Zr2Ti2Tl2Se7 (P-1) by ML-r2SCAN => α<sub>V</sub>/3 at 300 K 16.6 ×10⁻⁶ K⁻¹